Properties predicted by machine learning for possibly hypothetical materials

| formula | symmetry | functional | hole mass [m_e] |
|---|---|---|---|
| cubic Sr2NiTeO6 | Fm-3m | ML-r2SCAN+U | 1.65 |
| LiMnO(PO4) | P-1 | ML-r2SCAN+U | 3.6 |
| garnet-type Ca3Tm2Ge3O12 | - | ML-r2SCAN meta-GGA | 4.6 |
| W3TeSe5 | Cmc21 | ML-r2SCAN meta-GGA | 0.96 |